Rough figures, taken from calculations and perturbed at random.

The short answer is that the approximate r2SCAN meta-GGA metastable (0/−1) CTL above the VBM for S on O's site next to interstitial O in monoclinic HfO2 (P21/c) (remark: S_O–O_i(0) has rearranged away from the named sites) is about 3.05 eV.
Entry for a F-on-O substitution (F_O) in α-quartz GeO2: approximate HSE06 hybrid DFT metastable (0/−1) CTL above the VBM = about 3.89 eV.
For a pair made of an Al-on-Si substitution and a H interstitial (Al_Si–H_i) in beta-Si3N4, the metastable (−1/−2) CTL above the VBM expected from approximate r2SCAN meta-GGA is about 2.21 eV.
For reference, the approximate r2SCAN meta-GGA metastable (+1/0) CTL above the VBM for a pair made of a Be-on-Al substitution and a C-on-N substitution (Be_Al–C_N) in wurtzite AlN is 0.5 eV.
For reference, the approximate PBE0 metastable (0/−1) CTL above the VBM for a F-on-O substitution (F_O) in α-Al2O3 (R-3c, rhombohedral) is 7.1 eV.
For the metastable (+2/+1) CTL above the VBM of a pair made of a Ga-on-Zn substitution and a Sn-on-Zn substitution (Ga_Zn–Sn_Zn) in zincite (ZnO), approximate HSE06 hybrid DFT yields about 2.1 eV.
Approximate r2SCAN meta-GGA predicts the metastable (+6/+5) CTL above the VBM for a pair made of a Nb-on-Hf substitution and a S-on-O substitution (Nb_Hf–S_O) in baddeleyite-type HfO2 (remark: a level of Nb_Hf–S_O may be missing) to be about -0.60 eV.
Our approximate r2SCAN meta-GGA estimate of the metastable (+1/0) CTL above the VBM for a pair made of a Hf-on-Al substitution and a Hf-on-Al substitution (Hf_Al–Hf_Al) in rhombohedral LaAlO3 (R-3c, rhombohedral) (remark: the host may rearrange around Hf_Al–Hf_Al(0)) is about 4.00 eV.
